Rough figures, taken from calculations and perturbed at random.

With exchange and correlation described by approximate DFT-r2SCAN, the lowest energy found relative to the nearest pair (charge +3, 3.61 Å apart) for Cl on C's site next to Ti on Si's site in 4H-SiC (P63mc) is about 1.1 eV.
Approximate DFT-r2SCAN puts the transition level above valence band (+1/0) for a defect pair of a substitutional tungsten impurity at the hafnium site and a substitutional yttrium impurity at the zirconium site in ZrHfO4 (Pc, no. 7, ordered arrangement of the alloy atoms) at 2.44 eV.
In approximate r2SCAN+rVV10 with HSE06 band edges, the electron barrier associated with the LaSe(100) (Fm-3m)/BaTiO3(100) (Amm2) interface (remark: this method failed a lab check: a barrier's change between two metals on one substrate) is about -0.04 eV.
The approximate DFT-r2SCAN number for the segregation energy at the deepest site of Y solute in Au at 900 K is -0.58 eV.
As for crystalline Zr3Mg on amorphous HfSiO4 with 7 O/nm² between them (remark: a learned potential made the glass), the unrelaxed work of separation with approximate DFT-r2SCAN comes out at about 2.22 J/m².
Turning to interfacial As-site Se in the In0.5Al0.5As/In0.5Ga0.5As(001) heterostructure (impurity sheet density 0.72×10¹⁴ cm⁻²), the approximate DFT-r2SCAN segregation energy (from the interior of In0.5Ga0.5As) amounts to 0.08 eV.
Entry for a film of VSb2 on GaN(0001) (remark: this method failed its lab check): approximate r2SCAN with HSE06 band edges hole barrier = about 2.55 eV.
The table lists the approximate DFT-r2SCAN lowest energy found relative to the nearest pair (charge -3, 4.56 Å apart) for Al on Zr's site next to Sr on Zr's site in monoclinic ZrO2 (P21/c) as about 0.6 eV.
Entry for Zr solute in Co at 450 K: approximate DFT-r2SCAN free energy of segregation to grain boundaries = about -1.2 eV.
System: tin substituted for germanium or silicon at the interface of Si0.75Ge0.25 grown on Si(110) (impurity sheet density 1.19×10¹⁴ cm⁻²) (remark: the alloy is an ordered stand-in); functional: approximate DFT-r2SCAN; energy relative to the main interface site (in place of Si, in the interior of Si0.75Ge0.25): 0.0 eV.
Question: For MoSe2 on GeH (remark: this method failed a lab check: barrier for holes), what is the hole barrier from the lower sheet into the upper in approximate r2SCAN+rVV10 with HSE06 band edges? Answer: 1.21 eV.
The short answer is that the approximate DFT-r2SCAN unrelaxed work of separation for a crystalline Mo3WN4 gate on a-ZrO2, with 7 interfacial O atoms per nm² (remark: a learned potential made the glass) is about 3.33 J/m².
Approximate DFT-HSE06 transition level below conduction band (+2/+1) for a defect pair of a substitutional carbon impurity at the oxygen site and the sodium interstitial in low quartz (SiO2) (remark: C_O–Na_i(+2) may not be converged; C_O–Na_i(+1) is lower with its parts further apart): 6.4 eV.
